Mn6IrGe (100) (#200) | ML-RPBE | ΔE_S (RPBE) -2.22 eV
Cs4Rb2Ge3Se8S4 (#5) | ML-HSE06+D3 | formation energy -0.88 eV/atom
La2Mn2Te3Se2 (105) (#139) | ML-DFT (r2SCAN) | valence band maximum below the vacuum level 4.78 eV
Ba2CaNpO6 (#225) | ML-r2SCAN+rVV10 | formation energy -3.33 eV/atom
R-3m RbHoO2(0001) on Fm-3m Na2O(110) | ML-r2SCAN+rVV10 with HSE06 band edges (remark: 4f levels left out) | ΔEv (film relative to the substrate) 1.97 eV
Rb3CdBr2Cl3 (#8) | ML-DFT (r2SCAN) | high-frequency dielectric constant ε∞ (r2SCAN) 2.61
Sc5IrAu9 (#8) | ML-DFT (PBEsol) | resistivity ρ at 300 K 22.3 micro-ohm cm
Ba3ZnCo2O8 (#164) | ML-r2SCAN+U | mh 7.0 m_0